A fitted model's guesses for known or invented materials:

[ML-r2SCAN+rVV10 with HSE06 band edges] silicon(100) deposited on lithium oxide (111): valence-band offset (film minus the substrate) = 2.69 eV
[ML-r²SCAN] VMnOsGe in No. 216: intraband plasma frequency = 1.69 eV
[ML-r²SCAN] Rb4Zn3V3O12Cl in No. 218: electronic contribution to the dielectric constant from r2SCAN = 2.81
[ML-r2SCAN+rVV10] Ta2Se contact to monolayer zirconium disulfide: unrelaxed interfacial cleavage energy = 0.43 J/m²
[ML-r²SCAN] BaSr5In6 in Cmmm: compression modulus = 29.1 GPa
[ML-r²SCAN] KGdCuCl6 in P6222: mh = 12.7 mₑ
[ML-r2SCAN+rVV10 with HSE06 band edges] purple plague (111) contact to monolayer germanium monosulfide (remark: this method failed a lab check): n-type Schottky barrier = 0.96 eV
[ML-HSE06+SOC] In0.8125Al0.1875As0.375P0.625/In0.875Ga0.125As on In0.25Al0.75As(001) (remark: this method failed a lab check): conduction-band offset (second layer minus the first layer) = -0.54 eV
[ML-PBEsol+U] Co7Ru2O12 in No. 15: static k value = 13.4
[ML-r2SCAN+rVV10] vanadium diboride (10-11) on silicon(100) (remark: this method failed a lab check): work of separation per unit area = 2.32 J/m²
[ML-r²SCAN] BaMgZn4Sn2Pt2 in No. 164: intraband plasma frequency = 4.57 eV
[ML-r2SCAN+rVV10] GaCl5 in No. 2: electron effective mass = 3.0 mₑ
[ML-r²SCAN] TmIrGa2 in No. 63, (010) facet: electron work function = 3.24 eV
[ML-r2SCAN+rVV10] amorphous Si61Nb21Zn12Zr6 oxide (remark: a learned potential made the glass): Young's modulus E = 62 GPa
[ML-r²SCAN] Zr6GeSi in P4/mmm: elastic shear modulus = 46.2 GPa
[ML-r²SCAN] YGaS3 in No. 62, evaluated at temperature T = 300 K: lattice contribution to thermal conductivity in the isotopically pure limit = 2.96 W m-1 K-1
[ML-r2SCAN with HSE06 band edges] Ni3Ge/β-Ga2O3(100) interface (remark: this method failed a lab check): n-type Schottky barrier = 0.45 eV
[ML-r²SCAN] Ac8Mn8SbAs7O8 in No. 1: static k value = 22.2
[ML-r²SCAN] YPtAuZn in No. 160: E_form = -0.86 eV/atom
[ML-HSE] Sr3Cr3Mo2P4O24 in No. 2, (10-1) facet, from the bulk band edges: ionization potential (IP) = 7.13 eV
[an ML model of the study of adsorption in HSE06+D4 (starting from r2SCAN's structures)] BaInGe in No. 194, (10-14) facet: adsorption energy E_ads of OH calculated using HSE06 with the D4 dispersion correction = -1.22 eV
[ML-r2SCAN+D3] amorphous GaGeSbSe (atomic ratio Ga:Ge:Sb:Se = 16:12:16:56) (remark: a learned potential made the glass): formation energy = -0.32 eV/atom
[ML-r²SCAN] Mg3Cr2F12 in No. 113: static k value = 5.45
[ML-r²SCAN] interface between largely disordered Ca3Ni and amorphous hafnium silicate (remark: a learned potential made the glass; this method failed a lab check): effective work function = 3.62 eV